Properties predicted by machine learning for real and hypothetical materials (not simulated directly)

CaGa2As2O7 [R32]
functional: ML-r2SCAN meta-GGA
electron effective mass m*: 1.5 m0

glassy gallium oxynitride (N/(N+O) = 0.22)
functional: ML-r2SCAN meta-GGA
remark: a learned potential made the glass
formation energy per atom: -1.9 eV/atom

Zr2RuO6 [Pbcn]
functional: ML-r2SCAN meta-GGA
hole eff. mass: 7 m0

W3Cr on amorphous Al2O3
functional: ML-r2SCAN meta-GGA
remark: a learned potential made the glass; this method failed a lab check
effective work function: 4.0 eV

NiPdF4 [P-1]
functional: ML-HSE06 hybrid DFT
high-frequency dielectric constant ε_∞: 3.0

Lu2BeO4 [Fddd], neutral V_Be, beryllium-rich environment
functional: ML-r2SCAN meta-GGA
defect formation enthalpy ΔH_f: 7.8 eV

NiVSe3 [Ama2]
functional: ML-r2SCAN+rVV10
predicted band gap: 0.0 eV

SrCaFeNbO6 [P2], interstitial O
functional: ML-r2SCAN+rVV10 with HSE06 band edges
remark: further charges may be stable
(1+/0) donor level above the valence band: 0.9 eV

glassy Si0.52Zr0.48Ox
functional: ML-r2SCAN with HSE06's shift
remark: a learned potential made the glass; this method failed a lab check
predicted Tauc band gap: 5.6 eV

β-Al1.25In0.25Ga0.5O3–β-Ga0.75Al1.25O3 heterointerface, coherently strained to (−201)-oriented β-Al1.25In0.5Ga0.25O3
functional: an ML model of a dielectric-dependent hybrid+SOC
remark: this method failed a lab check
CBO (β-Al1.25Ga0.75O3 relative to β-Al1.25In0.25Ga0.5O3): 0.2 eV

Sc8OsV7O32 [C2]
functional: ML-r2SCAN meta-GGA
hole eff. mass: 13 m0

Si (111) contacted by TiN
functional: ML-r2SCAN meta-GGA
interfacial energy γ: 1.8 J m⁻²

In0.5Al0.25Ga0.25P–In0.25Ga0.75As0.3125P0.6875 heterointerface, coherently strained to (001)-oriented GaAs
functional: ML-HSE06+SOC
remark: this method failed a lab check
VBO (In0.5Al0.25Ga0.25P relative to In0.25Ga0.75As0.3125P0.6875): -0.3 eV

Zr4Nb3Re5(2 1 1) surface [Fm-3m]
functional: ML-r2SCAN meta-GGA
surface energy σ: 2.9 J m⁻²

Na2Sc2SeS3 [C2]
functional: ML-r2SCAN meta-GGA
high-frequency dielectric constant ε_∞: 5.8

C14H10O8 [C2/c], (001) surface, from the bulk band edges
functional: ML-r2SCAN meta-GGA
ionization energy: 6.0 eV

tetragonal Ba2PbO4 (001) with a cubic ScAl3 (111) overlayer
functional: ML-r2SCAN+rVV10 with HSE06 band edges
remark: this method failed a lab check
φ_Bn: -0.2 eV

ZrIn3Hg2Te3 [Pnma], (110) surface
functional: ML-r2SCAN+rVV10
vacuum work function: 4.2 eV

CaBi2SiO6 [P1]
functional: ML-r2SCANh
predicted band gap: 3.9 eV

BaZr15Zn12InGa6 [P4/mmm]
functional: ML-r2SCAN meta-GGA
shear modulus G: 46 GPa

CrHfTiO7 [R-3m]
functional: ML-r2SCAN+rVV10
E_f: -2.8 eV/atom

Mn3NiSb3(0 1 1) surface [Pnma]
functional: ML-r2SCAN meta-GGA
vacuum work function: 4.5 eV

Pb(001) on TiO2(101) (rutile structure)
functional: ML-r2SCAN+rVV10 with HSE06 band edges
φ_Bn: 0.4 eV

Hg3GeBr8 [P213]
functional: ML-r2SCAN+rVV10
predicted band gap: 2.4 eV

CrCO3 [R-3c], (10-10) surface
functional: ML-r2SCAN+U
surface energy σ: 1.2 J m⁻²

Si(SeO4)2 [C2/c]
functional: ML-r2SCAN+rVV10
electron effective mass m*: 0.7 m0

YV2NbO9(0 1 0) surface [C2/c]
functional: ML-r2SCAN+rVV10
ionization energy: 8.2 eV

Gd8MnIn7O24 [P21/c]
functional: ML-r2SCAN meta-GGA
E_f: -2.8 eV/atom

glassy Pb0.81Si0.08La0.05Ta0.06O1.2
functional: ML-r2SCAN with HSE06's shift
remark: a learned potential made the glass; this method failed a lab check
predicted Tauc band gap: 2.9 eV

monoclinic BiVO4 (010) covered by trigonal GeO2 (10-10)
functional: ML-r2SCAN+rVV10 with HSE06 band edges
VBO (GeO2 relative to BiVO4): -1.6 eV

SnO monolayer in contact with NiAl (110)
functional: ML-r2SCAN+rVV10 with HSE06 band edges
remark: this method failed a lab check
φ_Bn: 1.4 eV

glassy Se0.84Si0.1Ga0.06
functional: ML-r2SCAN+D3
remark: a learned potential made the glass
formation energy per atom: -0.1 eV/atom